Wherever a method is named below, the value is a machine-learned estimate of what it would give, not a calculation or measurement. Some random noise has been added.

We consider the Ba_Si substitutional defect paired with the Cu_i defect at nearest-neighbour distance in SiGe, for which the ML-predicted HSE06 binding energy (drop in energy from two distant neutral defects to one neutral pair) is 1.96 eV.
For the neutral complex binding energy for a complex of one S atom in place of a host Si atom and one Zn atom in an interstitial position at nearest-neighbour separation in SiGe (F-43m), the ML-predicted HSE06 value is about 2.0 eV.
Applied to the 1NN complex of Co occupying one Si site with the Cu interstitial in silicon, ML-predicted HSE06 gives the pair binding strength (energy by which the neutral pair lies below its separate neutral constituents) as about 2.20 eV.
For interstitial Mn added to a vacancy with two C on neighbouring lattice sites in Si, the ML-predicted HSE06 capture energy (drop in energy on adding one neutral interstitial to the neutral cluster) is about 3.6 eV.
In the case of the nearest-neighbour pair of the Zr_i defect and one Al atom in place of a host Si atom in Si (remark: all defects neutral), the defect-pair binding energy from ML-predicted HSE06 is 1.7 eV.
Estimated binding energy (energy released when two neutral defects form a neutral pair) for an extra Nb atom between lattice sites in the first coordination shell of the S_i defect in SiGe, ordered as zinc blende (the real alloy is random) (ML-predicted HSE06): 0.8 eV.
Density functional theory with ML-predicted HSE06 puts the defect binding energy (pair and separate parts all uncharged, positive means bound) for Fe at a site normally held by Ge paired with an interstitial C atom at nearest-neighbour distance in SiGe (F-43m) at about 2.39 eV.
In this work, the neutral-state binding energy for the nearest-neighbour configuration of C at a site normally held by Si and Cd occupying one Si site in Si at the ML-predicted HSE06 level is 0.7 eV.
The stepwise interstitial binding energy for a cluster of four N substituted next to a vacancy in Si after capturing interstitial Sc (remark: all defects neutral), according to ML-predicted HSE06, is 1.9 eV.
If you need the trap binding energy (last interstitial only, all species neutral, positive if trapped) for the defect in Ge made by adding the Ag_i defect to a single Bi3V defect, ML-predicted HSE06 gives about 1.1 eV.
Property: total binding energy (energy released on assembling the neutral cluster from isolated neutral defects); system: a cluster of three Mg and one N substituted next to a vacancy in Si (Fd-3m); ML-predicted HSE06 value: 6.12 eV.
For SiGe with Cd at a site normally held by Ge sitting right next to the W interstitial, the neutral binding energy (referenced to the two isolated neutral defects, positive if pairing is favoured) at the ML-predicted HSE06 level of theory is about 1.56 eV.
